- C2 Te1 Zr4 in R-3m: ML-r²SCAN resistivity times mean free path along worst axis 77 ×10⁻¹⁶ Ω m²
- Ta1 Te3 in Pmmn: ML-r²SCAN+rVV10 resistivity times mean free path along worst axis 174 ×10⁻¹⁶ Ω m²
- Al5 Au4 Fe4 Pd5 W2 Zn3 in P-6m2: ML-r²SCAN resistivity times mean free path along worst axis 46.6 ×10⁻¹⁶ Ω m²
- Al12 Rh4 Sb1 in Cmmm: ML-r²SCAN resistivity times mean free path along worst axis 33.7 ×10⁻¹⁶ Ω m²
- Ti1 Zn1 Zr4 in P4/mmm: ML-r²SCAN resistivity times mean free path along worst axis 27.3 ×10⁻¹⁶ Ω m²
- MoNi9Ga2 in P4/mmm: ML-r²SCAN resistivity times mean free path along worst axis 57 ×10⁻¹⁶ Ω m²
- Fe2 In1 Zn3 in C2/m: ML-r²SCAN resistivity times mean free path along worst axis 28.6 ×10⁻¹⁶ Ω m²
- Au2 V5 in I4/mmm: ML-r²SCAN resistivity times mean free path along worst axis 32.5 ×10⁻¹⁶ Ω m²
- Al3 Hf3 Ir3 Ni3 Pd3 Pt5 in Ama2: ML-r²SCAN resistivity times mean free path along worst axis 36.5 ×10⁻¹⁶ Ω m²
- CaHf2TiNb14Au in Ima2: ML-r²SCAN resistivity times mean free path along worst axis 17.5 ×10⁻¹⁶ Ω m²
- Co3Cu13Ni3Ge9 in Cmmm: ML-r²SCAN resistivity times mean free path along worst axis 24.0 ×10⁻¹⁶ Ω m²
- In1 Nb4 Rh5 in P4/mmm: ML-r²SCAN resistivity times mean free path along worst axis 11.5 ×10⁻¹⁶ Ω m²
- Sr4Ca4Ag4Pt3Au in Cmme: ML-r²SCAN resistivity times mean free path along worst axis 32.5 ×10⁻¹⁶ Ω m²
- Au6 Ga1 Ti12 Tl1 in Cmmm: ML-r²SCAN resistivity times mean free path along worst axis 56 ×10⁻¹⁶ Ω m²
- Ag1 Ba1 La2 Rh6 Si12 Y2 in I4/mmm: ML-r²SCAN resistivity times mean free path along worst axis 56 ×10⁻¹⁶ Ω m²
- Al12 Er1 Pt4 Sc3 in P1: ML-r²SCAN resistivity times mean free path along worst axis 39.5 ×10⁻¹⁶ Ω m²
- SrCu2SiAu4 in C2/m: ML-r²SCAN resistivity times mean free path along worst axis 31.7 ×10⁻¹⁶ Ω m²
- Pd1 Zr3 in Pmmn: ML-r²SCAN resistivity times mean free path along worst axis 23.3 ×10⁻¹⁶ Ω m²
- Co1 Ga2 Mg6 N2 in P4/nmm: ML-r²SCAN resistivity times mean free path along worst axis 92 ×10⁻¹⁶ Ω m²
- Er5 Ga3 Sr2 in Ibam: ML-r²SCAN resistivity times mean free path along worst axis 90 ×10⁻¹⁶ Ω m²
- Ir2 Si1 Y5 in I4/mcm: ML-r²SCAN resistivity times mean free path along worst axis 26.6 ×10⁻¹⁶ Ω m²
- Ga2 Sr1 Zn4 in P42/mnm: ML-r²SCAN resistivity times mean free path along worst axis 18.7 ×10⁻¹⁶ Ω m²
- Ag1 Ca8 Sn2 in C2/m: ML-r²SCAN resistivity times mean free path along worst axis 68 ×10⁻¹⁶ Ω m²
- Au12 Ba1 in I4/mmm: ML-r²SCAN resistivity times mean free path along worst axis 22.6 ×10⁻¹⁶ Ω m²